Estimates, from a fitted model

For each compound: ML-estimated band gap [eV]; ML-estimated Debye temperature Θ_D [K]
Fe₅Ga₃O₂₄Te₃W: 2.49, 548
BaSnI0.45Te2.55: 0.93, 147
thallium mercury bromide Tl₃HgBr₅: 2.75, 102
sodium praseodymium oxide NaPrO₂: 4.55, 390
Zn0.86Cd0.14O: 2.86, 388
CrNaP₂Se₆: 1.16, 184
europium niobium tantalum oxide EuNb₀.₈Ta₀.₂O₄: 4.35, 416
Cu₀.₂₅Co₀.₇₅BiSCl₂: 1.20, 202
Cs₂CuH₄O₁₀S₂: 3.14, 249
strontium magnesium antimonide Sr₂MgSb₂: 1.20, 226
europium thulium sulfide EuTmS₃: 1.59, 259
strontium calcium mercury sulfide Sr₃CaHgS₅: 2.97, 264
barium vanadium molybdenum oxide Ba₂V₂Mo₂O₁₁: 1.48, 326
Tl2Sn(SiS3)2: 2.36, 184
gadolinium yttrium oxide Gd₀.₄₉Y₁.₅₁O₃: 5.51, 447
In₀.₀₄Ga₀.₀₄Sn₀.₈₀₇₅TePb₀.₁₄₂₅: 0.25, 182
cobalt nickel titanium oxide Co₀.₄₆Ni₀.₅₄TiO₃ (R3̄): 2.25, 570
lead tin selenide Pb₀.₆Sn₀.₄Se: 0.10, 183
strontium molybdenum oxide Sr₂MoO₅ (C2/m): 3.56, 358
Br₁₄CMnSb₂: 2.54, 115
Mo₀.₂₄W₀.₇₆S₁.₄₄O₀.₅₆ (P6̄m2): 1.93, 295
Y4GaBiS9: 1.99, 292
BaSe₇Si₂Zr: 1.96, 203
Cd₂Rb₄Sb₂Se₇: 2.05, 147